{"formula": "Ba3Ga6Fe6Se13", "sg": "Fddd", "xc": "ML-r2SCAN and HSE06", "static dielectric constant": 17.7}
{"formula": "CsRb2Si2TeF15", "sg": "P21", "xc": "ML-r2SCAN and r2SCAN+rVV10", "static dielectric constant": 5.78}
{"formula": "YAgOTe", "sg": "P4/nmm", "xc": "ML-r2SCAN", "static dielectric constant": 20.6}
{"formula": "FeO2", "sg": "Pbca", "xc": "ML-r2SCAN+U and HSE06", "static dielectric constant": 22.2}
{"formula": "Mg14CdSrO16", "sg": "P4/mmm", "xc": "ML-r2SCAN", "static dielectric constant": 14.5}
{"formula": "C6H6S6", "sg": "P21/c", "xc": "ML-r2SCAN and r2SCAN+rVV10", "static dielectric constant": 4.34}
{"formula": "NpGa2GeBrO6", "sg": "C2/c", "xc": "ML-r2SCAN", "static dielectric constant": 11.7}
{"formula": "RbK5Si12O27", "sg": "P321", "xc": "ML-r2SCAN+U and HSE06", "static dielectric constant": 6.45}
{"formula": "Tl2MnGeTe4", "sg": "I-42m", "xc": "ML-r2SCAN+rVV10, with PBEsol+U's ε∞", "static dielectric constant": 31.1}
{"formula": "K2BiPuO6", "sg": "Fm-3m", "xc": "ML-r2SCAN", "static dielectric constant": 33.7}
{"formula": "NaSr3TaO6", "sg": "R-3c", "xc": "ML-r2SCAN", "static dielectric constant": 15.7}
{"formula": "RbIn3Cr2O8(OH)6", "sg": "R-3m", "xc": "ML-r2SCAN", "static dielectric constant": 7.1}